Compound; Symmetry; Case; Method; Remark; Result
amorphous silicon zirconium lanthanum oxynitride (Si0.74Zr0.15La0.11O0.616N0.886); -; -; ML-r2SCAN meta-GGA; a learned potential made the glass; DC dielectric constant 12
V4Fe; I4/m; (121) surface; ML-r2SCAN meta-GGA; -; E_vac − EF 4.7 eV
Pt3AgBi(1 1 2); P2_1/m; -; ML-DFT (PBEsol); -; E_vac − EF 4.8 eV
I4/mmm MoSi2(001) on Pnma MoO3(100); -; -; ML-r2SCAN+rVV10 with HSE06 band edges; this method failed a lab check; n-SBH 0.2 eV
Cs3CeF6; Fm-3m; -; ML-r2SCAN+U; -; estimated E_gap 1.5 eV
Th5N4H8(01-12); R-3m; -; ML-r2SCAN+rVV10; -; surface energy γ 1.1 J/m2
Li6GeSbS2(1 0 3); I4/mmm; -; ML-r2SCAN+rVV10; -; surface energy γ 0.5 J/m2
amorphous Si95B5 oxynitride with 33% N; -; -; ML-r2SCAN with HSE06's shift; "a learned potential made the glass; this method failed a lab check"; estimated optical band gap Eg from the Tauc plot 5.4 eV
Sr8Rh3TaO16; I-42m; -; ML-HSE06 hybrid DFT; -; estimated E_gap 0.0 eV
amorphous Al0.71Ti0.29; -; -; ML-r2SCAN meta-GGA; "a learned potential made the glass; the modulus is about 15% above a fully relaxed glass's"; Young modulus 121 GPa
BSn2Po3(0 0 1); I4/mmm; -; ML-r2SCAN+rVV10; -; surface energy γ 0.3 J/m2
Os(0001) on BaO-ended BaSnO3(001) (cubic perovskite structure); -; -; ML-r2SCAN+rVV10 with HSE06 band edges; -; n-SBH -0.1 eV
La3Mn3SnBi7; I4/mmm; -; ML-r2SCAN meta-GGA; -; free-carrier plasma frequency 4.0 eV
BeTe (001) contacted by ZrMo2; -; -; ML-r2SCAN meta-GGA; -; γ_int 0.6 J/m2
monolayer GeSe/Y (0001); -; -; ML-r2SCAN+rVV10; -; work per unit area to rigidly separate the interface 4.3 J/m2
SrGe2(0001); P6_3/mmc; -; ML-r2SCAN+rVV10; -; E_vac − EF 2.6 eV
Mg3GeSbN5; Cmce; nitrogen antisite on the magnesium site (NMg), growth conditions giving the lowest defect formation energy; ML-r2SCAN+rVV10 with HSE06 band edges; further charges may be stable; ΔHf (EF = E_VBM + Eg/2) 5.2 eV
LaScCoAlO6; Pc; -; ML-TASK; -; estimated E_gap 1.7 eV
Na2Rh2NpS6; C2/m; -; ML-r2SCAN meta-GGA; -; incompressibility 49 GPa
Ga2Se2S; Pnma; Se on S's site, in the growth that favours it most; ML-r2SCAN+rVV10 with HSE06 band edges; further charges may be stable; ΔHf (EF = E_VBM + Eg/2) -0.1 eV
stack of two FeOCl monolayers; -; -; ML-r2SCAN+rVV10; this method failed a lab check; interlayer separation energy 0.22 J/m2
TaNb4Ni4; I4/m; -; ML-r2SCAN meta-GGA; -; room-temperature resistivity 52 micro-ohm cm
I41/amd ScPO4(100) on Fm-3m K2S(111); -; -; ML-r2SCAN+rVV10 with HSE06 band edges; -; valence band offset of ScPO4 with respect to K2S -3.8 eV
Ti4V2Mo; R-3m; -; ML-r2SCAN meta-GGA; -; free-carrier plasma frequency 2.6 eV
ZrSe3 (001)/Y3TaO7 (100) heterojunction; -; -; ML-r2SCAN+rVV10 with HSE06 band edges; -; valence band offset of ZrSe3 with respect to Y3TaO7 0.3 eV
Pr5Hf6Ga3GeRh2; Pc; -; ML-r2SCAN meta-GGA; -; free-carrier plasma frequency 1.9 eV
amorphous Ge34As23Se36Te7; -; -; ML-r2SCAN meta-GGA; a learned potential made the glass; DC dielectric constant 16
MgCdHg6S8; C222_1; -; ML-r2SCAN meta-GGA; -; isotopically pure average lattice thermal conductivity at room temperature (r2SCAN, BTE) 0.5 W m⁻¹ K⁻¹
amorphous Si77Ta14Al9 oxynitride with 16% N; -; -; an ML model of a learned potential; -; ρ 3.2 g cm⁻³
O-doped Ni at 900 K; -; -; ML-r2SCAN meta-GGA; -; GB segregation free energy -1.3 eV
BaLiLaRh3; P6_3/mmc; -; ML-r2SCAN meta-GGA; -; incompressibility 76 GPa
amorphous B40Al33Li27 oxide; -; -; ML-r2SCAN with HSE06's shift; "a learned potential made the glass; this method failed a lab check"; estimated optical band gap Eg from the Tauc plot 6.7 eV